Surrogate-model predictions

At the ML-predicted HSE06 hybrid DFT level, Fe on Ga's site next to interstitial Ga in wurtzite GaN in P63mc shows a complex binding energy (positive if bound) for neutral pair from neutral constituents of 2.39 eV.